Machine-learning estimates, not calculations

{"formula": "Pm-3m ScAl3(100) on P42/mnm V8N(100)", "xc": "surrogate r2SCAN+rVV10", "work of separation [J/m²]": 4.2}
{"formula": "hexagonal CoSn(20-21)/cubic BaTe(100) interface", "xc": "surrogate r2SCAN+rVV10", "remark": "this method failed a lab check: work of separation", "work of separation [J/m²]": 0.71}
{"formula": "monoclinic CuAl(001)/tetragonal Sn(100) interface", "xc": "surrogate r2SCAN+rVV10", "work of separation [J/m²]": 1.93}
{"formula": "tetragonal SnO2(101)/tetragonal AgInSe2(101) interface", "xc": "surrogate r2SCAN+rVV10", "work of separation [J/m²]": 0.79}
{"formula": "hexagonal Sr(10-10)/orthorhombic ScGe(010) interface", "xc": "surrogate r2SCAN+rVV10", "work of separation [J/m²]": 1.19}
{"formula": "orthorhombic IrSi(010)/hexagonal C(0001) interface", "xc": "surrogate r2SCAN+rVV10", "work of separation [J/m²]": 0.38}
{"formula": "Fm-3m Mg2Ge(111) on P-3m1 Nd2O3(0001)", "xc": "surrogate r2SCAN+rVV10", "work of separation [J/m²]": 0.91}
{"formula": "cubic NdMg2(111)/rhombohedral InSe(0001) interface", "xc": "surrogate r2SCAN+rVV10", "remark": "this method failed a lab check: work of separation", "work of separation [J/m²]": 1.67}